However they are worded, all statements below give machine-learned estimates of the named method's results, not calculations or measurements. Some random noise has been added.

ML-estimated r2SCAN predicts the interfacial work of separation for Li(110) on Mo2C(111) (ζ-Fe2N structure) with 3/4 ML of O trapped beneath the film (remark: not checked against measurements) to be 0.8 J/m².
For a system consisting of an extra O atom between lattice sites placed at the MoSi2-on-Ge(110) interface (remark: an idealized interface), the ML-estimated r2SCAN best-site segregation energy is about -1.2 eV.
Note that the ML-estimated r2SCAN+rVV10 impurity-modified work of separation for the Au(111)/rock salt-type TiN(110) stack with Cr at 0.45 monolayer coverage between the layers (remark: this method has passed no lab check, and failed one on pairs that react) is about 3.6 J/m2.
For the binding energy of a single Cu interstitial and the La-on-Si substitution on neighbouring sites in SiGe (F-43m) (remark: all defects neutral), ML-estimated HSE06 yields 2.3 eV.
What does ML-estimated r2SCAN give for the film-substrate work of separation (including relaxation, with the impurity remaining on the surface where it is more stable) of a film of Cu(001) on TiSi-ended Mn5Si3-type Ti5Si3(0001) with a sheet density of 6.3e14 H atoms per cm² at the interface (remark: not checked against measurements)? 2.29 J/m².
Result for an extra Al atom between lattice sites directly beside the Te_Ge substitutional defect in Ge, ML-estimated HSE06 level, neutral complex binding energy: 1.0 eV.
The entry for Mn at an interstitial site in the interfacial region of Zn/Ge(001) (remark: an idealized interface) records the ML-estimated r2SCAN segregation energy as -1.90 eV.
Applied to rutile GeO2 with interstitial W sitting right next to interstitial Li, ML-estimated HSE06 gives the neutral-state binding energy as 0.2 eV.
Within ML-estimated r2SCAN, the energy of segregation (dopant at the optimal interface site minus dopant in the semiconductor) for one As atom in place of a host Ge atom at the interface between Pt3Si (cementite type) and Ge(111) (remark: an idealized interface) comes to -0.83 eV.
With the ML-estimated r2SCAN functional, the work of adhesion (energy per area to part the interface into relaxed surfaces, leaving the impurity where the energy is lower) for the interface between Fe(110) and Pt-ended delafossite-type PtCoO2(0001) containing 8.8 S atoms per square nanometre (remark: not checked against measurements) works out to 2.4 J/m2.
For TaSi2(11-21) (C40 structure) coated with Pb(001), with a sheet density of 8.7e14 Si atoms per cm² at the boundary (remark: this method has passed no lab check, and failed one on pairs that react), the work of separation (relaxed, with the impurity staying on whichever surface gives the lower energy) expected from ML-estimated r2SCAN+rVV10 is 0.9 J/m2.
ML-estimated HSE06 predicts the pairwise binding energy for vanadium at an interstitial site immediately neighbouring substitutional Ti on the Si site in silicon (remark: all defects neutral) to be 1.4 eV.
The value we adopt for the ML-estimated r2SCAN segregation energy (final minus initial energy as the dopant leaves the semiconductor interior for the best interface site) of the SrGe (relaxed from COD 2311053)/Si(110) heterointerface hosting the B interstitial (remark: an idealized interface) is -3.1 eV.
ML-estimated r2SCAN predicts the segregation energy (dopant energy at the best interface site minus that inside the semiconductor) for one Si atom in place of a host Ge atom at the junction of Ni3Ge and Ge(110) (remark: an idealized interface) to be about -0.7 eV.
In ML-estimated r2SCAN, the segregation energy (best interface site versus semiconductor bulk, negative values favour pile-up) associated with Bi occupying one Ge site at an interface site in the Sn/Ge(111) stack (remark: an idealized interface) is -1.61 eV.
For a single N atom replacing Si at an interface site in the ScGe/Si(110) stack (remark: an idealized interface), the solute segregation energy (energy with the dopant at its preferred interface site less that with it in the semiconductor) at the ML-estimated r2SCAN level of theory is about -3.6 eV.
Checked the ML-estimated r2SCAN minimum segregation energy (interface minus semiconductor interior, at the most favourable site) for Bi at a site normally held by Ge at the buried interface of Tl-covered Ge(111) (remark: an idealized interface) and got about -1.2 eV.
